Predictions of a model fitted to DFT for known or invented materials (not simulated directly)

Formula & Space group & Theory & Result \\
\hline
HfTi2Ge3 (hafnium titanium germanide) & No. 198 & ML-DFT-r2SCAN & DOS(EF) 0.56 per eV per atom \\
Tc-Ru compound TcRu5 & No. 164 & ML-DFT-r2SCAN & ρ_calc 12 g/cm3 \\